| Compound | Functional | Remark | Estimated Tauc bandgap E_g [eV] |
|---|---|---|---|
| amorphous Ge-Te-S (32 at.% Te and 8 at.% S, balance Ge) | ML-r2SCAN with HSE06's shift | a learned potential made the glass; this method failed a lab check | 0.33 |
| amorphous Na54B24Al22 oxide | ML-r2SCAN with HSE06's shift | a learned potential made the glass; this method failed a lab check | 4.96 |
| amorphous Si64Fe29Hf7 oxide | ML-r2SCAN with HSE06's shift | a learned potential made the glass; this method failed a lab check | 4.78 |
| amorphous Zr-Si-Ta-O (cation ratio Zr:Si:Ta = 81:10:9) | ML-r2SCAN with HSE06's shift | a learned potential made the glass; this method failed a lab check | 5.05 |
| amorphous Si46Ta37Co17 oxide | ML-r2SCAN with HSE06's shift | a learned potential made the glass; this method failed a lab check | 4.90 |
| amorphous tellurium bismuth zirconium oxide (Te0.66Bi0.18Zr0.16O1.91) | ML-r2SCAN with HSE06's shift | a learned potential made the glass; this method failed a lab check | 3.64 |
| amorphous bismuth barium oxide (Bi0.72Ba0.28O1.36) | ML-r2SCAN with HSE06's shift | a learned potential made the glass; this method failed a lab check | 3.01 |
| amorphous boron silicon yttrium oxide (B0.53Si0.29Y0.18O1.645) | ML-r2SCAN with HSE06's shift | a learned potential made the glass; this method failed a lab check | 6.83 |
| amorphous germanium gallium tungsten oxide (Ge0.69Ga0.2W0.11O2.01) | ML-r2SCAN with HSE06's shift | a learned potential made the glass; this method failed a lab check | 4.53 |
| amorphous Y-doped Al2O3 (17 cation % Y) | ML-r2SCAN with HSE06's shift | a learned potential made the glass; this method failed a lab check | 5.81 |
| amorphous Se-Au-Ba (9 at.% Au and 7 at.% Ba, balance Se) | ML-r2SCAN with HSE06's shift | a learned potential made the glass; this method failed a lab check | 1.24 |
| amorphous Ti-Nb-Bi-O (cation ratio Ti:Nb:Bi = 80:14:6) | ML-r2SCAN with HSE06's shift | a learned potential made the glass; this method failed a lab check | 3.92 |
| amorphous Ti-Se-Ge (27 at.% Se and 26 at.% Ge, balance Ti) | ML-r2SCAN with HSE06's shift | a learned potential made the glass; this method failed a lab check | 2.32 |
| amorphous Se-Sb-Ge-In (22 at.% Sb, 11 at.% Ge and 3 at.% In, balance Se) | ML-r2SCAN with HSE06's shift | a learned potential made the glass; this method failed a lab check | 1.59 |
| amorphous Si55Ba28Sr17 oxide | ML-r2SCAN with HSE06's shift | a learned potential made the glass; this method failed a lab check | 6.00 |
| amorphous Si-Te-Se (30 at.% Te and 17 at.% Se, balance Si) | ML-r2SCAN with HSE06's shift | a learned potential made the glass; this method failed a lab check | 1.33 |